According to ML-HSE06 + SOC, MgS0.1875Se0.8125/CdSe0.625Te0.375 on GaSb(001) (remark: this method failed a lab check) has an electron barrier from the first layer into the second of -1.1 eV. At the ML-HSE06 + SOC level, SiGe (78.125% Ge)/SiGe (28.125% Ge) on Ge(001) (remark: this method failed a lab check) shows an electron barrier from the first layer into the second of -0.5 eV. At the ML-HSE06 + SOC level, CdS/In0.875Al0.125As0.1875P0.8125 on InP(110) (remark: this method failed a lab check) shows an electron barrier from the first layer into the second of 0.3 eV. At the ML-HSE06 + SOC level, AlAsP (62.5% P)/InGaP (75% In) on GaAs(001) (remark: this method failed a lab check) shows an electron barrier from the first layer into the second of 0.1 eV. According to ML-HSE06 + SOC, Al0.375Ga0.625As0.4375P0.5625/HgMgS (68.75% Hg) on GaAs(110) (remark: this method failed a lab check) has an electron barrier from the first layer into the second of -1.2 eV. According to ML-HSE06 + SOC, InGaN (18.75% In)/CdZnO (25% Cd) on GaN(10−10) (remark: this method failed a lab check) has an electron barrier from the first layer into the second of -0.4 eV. According to ML-HSE06 + SOC, Al0.625Ga0.375As0.9375P0.0625/AlAsSb (37.5% Sb) on GaAs(110) (remark: this method failed a lab check) has an electron barrier from the first layer into the second of -0.4 eV. According to ML-HSE06 + SOC, Al0.8125Ga0.1875As0.1875Sb0.8125/Al0.375Ga0.625Sb on GaSb(001) (remark: this method failed a lab check) has an electron barrier from the first layer into the second of 0.0 eV. According to ML-HSE06 + SOC, Cd0.9375Mg0.0625Se0.5625Te0.4375/InAlAs (43.75% In) on CdS0.4375Te0.5625(001) (remark: this method failed a lab check) has an electron barrier from the first layer into the second of 0.1 eV. According to ML-HSE06 + SOC, InAlAs (25% In)/Al0.1875Ga0.8125As0.75Sb0.25 on HgS0.875Se0.125(110) (remark: this method failed a lab check) has an electron barrier from the first layer into the second of -0.4 eV. At the ML-HSE06 + SOC level, AlAsSb (31.25% Sb)/InAlAs (81.25% In) on GaAs(001) (remark: this method failed a lab check) shows an electron barrier from the first layer into the second of -0.4 eV. According to ML-HSE06 + SOC, AlGaAs (25% Al)/Hg0.0625Zn0.9375S0.125Te0.875 on GaSb(001) (remark: this method failed a lab check) has an electron barrier from the first layer into the second of 0.8 eV. At the ML-HSE06 + SOC level, AlAs/In0.5Ga0.5P on GaAs(110) (remark: this method failed a lab check) shows an electron barrier from the first layer into the second of 0.1 eV. According to ML-HSE06 + SOC, AlAs/SiGe (43.75% Ge) on Si(001) (remark: this method failed a lab check) has an electron barrier from the first layer into the second of 0.1 eV. According to ML-HSE06 + SOC, In0.8125Ga0.1875As0.5625P0.4375/InAs on InP(001) (remark: this method failed a lab check) has an electron barrier from the first layer into the second of -0.3 eV. At the ML-HSE06 + SOC level, Al0.3125Ga0.6875As0.0625P0.9375/Zn0.625Cd0.375S on GaAs(001) (remark: this method failed a lab check) shows an electron barrier from the first layer into the second of -0.2 eV.